Estimates for ideal, clean interfaces

| Formula | Method | Remark | Result |
|---|---|---|---|
| K$_{2}$PdCl$_{6}$(111)/MoSe$_{2}$(0001) | ML-estimated r2SCAN+rVV10 | - | interface separation energy 0.3 J/m² |
| PdCoO$_{2}$(01$\bar{1}$2)/Nb$_{3}$Ge(111) | ML-estimated r2SCAN+rVV10 | - | interface separation energy 3.4 J/m² |
| Na(111)/NiAs(10$\bar{1}$0) | ML-estimated r2SCAN+rVV10 | - | interface separation energy 1.5 J/m² |
| ZrPtGe(101)/ThRh$_{3}$(111) | ML-estimated r2SCAN+rVV10 | - | interface separation energy 3.6 J/m² |
| SrMoO$_{4}$(001) covered by Re(0001) | ML-estimated r2SCAN+rVV10 | this method failed a lab check: a work of adhesion's change between two substrates | work of interfacial separation per unit area 0.9 J/m² |
| Pd$_{2}$Si(0001) covered by Ce(001) | ML-estimated r2SCAN+rVV10 | this method has passed no lab check, and failed one on pairs that react | work of interfacial separation per unit area 3.3 J/m² |
| HoTl(110)/Na$_{2}$HgO$_{2}$(110) | ML-estimated r2SCAN+rVV10 | this method failed a lab check: work of separation | interface separation energy 1.9 J/m² |
| Pnma PdSi(011) on Cmcm NbB(111) | ML-estimated r2SCAN+rVV10 | - | interface separation energy 3.4 J/m² |
| ScSi(010)/CsICl$_{2}$(01$\bar{1}$2) | ML-estimated r2SCAN+rVV10 | this method failed a lab check: work of separation | interface separation energy 1.8 J/m² |
| P6/mmm VB2(10-12) on Cmce Ga(111) | ML-estimated r2SCAN+rVV10 | - | interface separation energy 3 J/m² |
| TiO$_{2}$(112) (I4$_{1}$/amd)/RuS$_{2}$(100) | ML-estimated r2SCAN+rVV10 | - | interface separation energy 1 J/m² |
| Pt$_{3}$Ge$_{2}$(100)/MgTe(10$\bar{1}$0) | ML-estimated r2SCAN+rVV10 | this method failed a lab check: work of separation | interface separation energy 1.3 J/m² |
| Mg-terminated KMgF$_{3}$(001) covered by AgMg(110) | ML-estimated r2SCAN+rVV10 | this method failed a lab check: a work of adhesion's change between two substrates | work of interfacial separation per unit area 0.6 J/m² |
| Ca(001) on Ga2O3(0001) (corundum structure) | ML-estimated r2SCAN+rVV10 | this method failed a lab check: a work of adhesion's change between two substrates | work of interfacial separation per unit area 2.6 J/m² |
| Fd-3m HfMo2(111) on Pm-3m VIr3(110) | ML-estimated r2SCAN+rVV10 | - | interface separation energy 5.9 J/m² |
| Al(111)/IrGe(011) | ML-estimated r2SCAN+rVV10 | - | interface separation energy 2.6 J/m² |
| P42/mnm TiO2(110) on R-3m RbLaO2(0001) | ML-estimated r2SCAN+rVV10 | - | interface separation energy 0.4 J/m² |
| ScGe(010)/CdP$_{2}$(010) | ML-estimated r2SCAN+rVV10 | this method failed a lab check: work of separation | interface separation energy 1.1 J/m² |
| PdF$_{4}$(100)/LiRhO$_{2}$(10$\bar{1}$4) | ML-estimated r2SCAN+rVV10 | - | interface separation energy 3 J/m² |
| HgF$_{2}$(111)/Lu$_{2}$Sn$_{2}$O$_{7}$(110) | ML-estimated r2SCAN+rVV10 | - | interface separation energy 1.1 J/m² |
| Cu(001) on SrF2(110) (fluorite structure) | ML-estimated r2SCAN+rVV10 | this method failed a lab check: a work of adhesion's change between two substrates | work of interfacial separation per unit area 0.4 J/m² |
| R-3m Bi2Te3(0001) on Cmme Pb2OClF(111) | ML-estimated r2SCAN+rVV10 | - | interface separation energy 0.3 J/m² |
| bcc W(100)/YInO$_{3}$(10$\bar{1}$0) | ML-estimated r2SCAN+rVV10 | this method failed a lab check: work of separation | interface separation energy 3 J/m² |
| HfB$_{2}$(11$\bar{2}$0)/Be(10$\bar{1}$0) | ML-estimated r2SCAN+rVV10 | - | interface separation energy 4.2 J/m² |